Estimates for ideal, clean interfaces

ML-r2SCAN+rVV10 run on Au (110) on top of SiO2 (100) (I-42d) (remark: this method failed a lab check: work of separation) finished: ideal work of separation = 1.6 J/m^2
ML-r2SCAN+rVV10 run on LiTl (100) on top of TiB2 (10-12) finished: ideal work of separation = 2.21 J/m^2
ML-r2SCAN+rVV10 run on Im-3m Na(100) on Pm-3m Ti3AlC(100) finished: ideal work of separation = 0.94 J/m^2
ML-r2SCAN+rVV10 run on β-Co (100) on top of Ti2O (01-11) finished: ideal work of separation = 4.07 J/m^2
ML-r2SCAN+rVV10 run on Cmc21 MoP2(021) on P6422 TaSi2(10-11) finished: ideal work of separation = 2.66 J/m^2
ML-r2SCAN+rVV10 run on FeAl6 (001) on top of Cu2SiS3 (010) (remark: this method failed a lab check: work of separation) finished: ideal work of separation = 1.15 J/m^2
ML-r2SCAN+rVV10 run on Ag2F (10-10) on top of CsICl2 (11-20) (remark: this method failed a lab check: work of separation) finished: ideal work of separation = 0.41 J/m^2
ML-r2SCAN+rVV10 run on Ta5Si3 (110) on top of TaTe2 (20-1) finished: ideal work of separation = 1.85 J/m^2
ML-r2SCAN+rVV10 run on C2/m HgCdO2(010) on Immm RbO(011) finished: ideal work of separation = 0.45 J/m^2
ML-r2SCAN+rVV10 run on Ba2CaWO6 (110) on top of Ba2BiSbO6 (01-12) finished: ideal work of separation = 1.43 J/m^2
ML-r2SCAN+rVV10 run on YRh2 (110) on top of Sc2S3 (001) (remark: this method failed a lab check: work of separation) finished: ideal work of separation = 1.94 J/m^2
ML-r2SCAN+rVV10 run on Ga (010) on top of CdF2 (110) (fluorite structure) (remark: this method failed a lab check: a work of adhesion's change between two substrates) finished: ideal work of separation = 1.12 J/m^2
ML-r2SCAN+rVV10 run on FePt (001) on top of AgGaSe2 (110) (remark: this method failed a lab check: work of separation) finished: ideal work of separation = 2.27 J/m^2
ML-r2SCAN+rVV10 run on CaO (100) on top of CdSnAs2 (110) finished: ideal work of separation = 0.44 J/m^2
ML-r2SCAN+rVV10 run on NbPd3 (001) on top of Bi2Al4O9 (100) (remark: this method failed a lab check: work of separation) finished: ideal work of separation = 0.58 J/m^2
ML-r2SCAN+rVV10 run on I41/a BaMoO4(112) on I4/mmm Tb2O2Te(102) finished: ideal work of separation = 0.93 J/m^2
ML-r2SCAN+rVV10 run on TiN (100) on top of Pd (100) finished: ideal work of separation = 2.76 J/m^2
ML-r2SCAN+rVV10 run on Al (001) on top of CaSnO3 (001) (orthorhombic perovskite structure) (remark: this method failed a lab check: a work of adhesion's change between two substrates) finished: ideal work of separation = 2.5 J/m^2
ML-r2SCAN+rVV10 run on Ho (10-11) on top of LaCu2 (10-11) finished: ideal work of separation = 2.34 J/m^2
ML-r2SCAN+rVV10 run on Ti6Ge5 (010) on top of AlSb (110) (remark: this method failed a lab check: work of separation) finished: ideal work of separation = 1.46 J/m^2
ML-r2SCAN+rVV10 run on Fm-3m Ir(111) on Pm-3m TmIn3(100) finished: ideal work of separation = 3.78 J/m^2
ML-r2SCAN+rVV10 run on MgAu (110) on top of ZrMo2 (100) finished: ideal work of separation = 3.09 J/m^2
ML-r2SCAN+rVV10 run on Pt3Ge (112) on top of TiB2 (0001) finished: ideal work of separation = 5.69 J/m^2
ML-r2SCAN+rVV10 run on AlB2 (0001) on top of NiSb (10-10) finished: ideal work of separation = 1.24 J/m^2
ML-r2SCAN+rVV10 run on NbSe3 (001) on top of ScS (100) finished: ideal work of separation = 1.08 J/m^2
ML-r2SCAN+rVV10 run on Ti5Te4 (110) on top of AgInSe2 (110) (remark: this method failed a lab check: work of separation) finished: ideal work of separation = 0.6 J/m^2
ML-r2SCAN+rVV10 run on Ba2PdF6 (100) on top of Ba2In2O5 (100) finished: ideal work of separation = 1.81 J/m^2
ML-r2SCAN+rVV10 run on BaAg5 (0001) on top of BaZnOS (110) (remark: this method failed a lab check: work of separation) finished: ideal work of separation = 1.32 J/m^2
ML-r2SCAN+rVV10 run on P42/mnm NiF2(100) on I-42d AgInTe2(110) finished: ideal work of separation = 0.45 J/m^2
ML-r2SCAN+rVV10 run on BiO2 (100) on top of hexagonal GaN (11-20) finished: ideal work of separation = 1.15 J/m^2
ML-r2SCAN+rVV10 run on ScRh3 (110) on top of CoGe2 (111) finished: ideal work of separation = 3.86 J/m^2
ML-r2SCAN+rVV10 run on CuZn (110) on top of YAlO3 (100) (orthorhombic perovskite structure) (remark: this method failed a lab check: a work of adhesion's change between two substrates) finished: ideal work of separation = 1.11 J/m^2